Formula & Symmetry & Case & Theory & Remark & Result \\
\hline
MoNb–Al$_2$O$_3$ interface, interfacial oxygen 4.5 nm⁻² & - & - & ML-r2SCAN meta-GGA & a learned potential made the glass & unrelaxed work of separation 2.29 J/m^2 \\
interface between Sb(0001) and Si-terminated La$_2$SiO$_5$(010) & - & - & ML-r2SCAN+rVV10 with HSE06 band edges & - & Schottky barrier to the conduction band 2.84 eV \\
BaY$_2$B$_4$O$_{10}$ & P2$_1$/c & interstitial H atom (H$_{\mathrm{i}}$), in the growth environment that most promotes this defect & ML-r2SCAN with HSE06 band edges & further charges may be stable & defect formation enthalpy with the Fermi energy at midgap 1.59 eV \\
1L ZrNCl contacted by Cu(111) & - & - & ML-r2SCAN+rVV10 & - & unrelaxed work of separation W$_{sep}$ 0.37 J/m^2 \\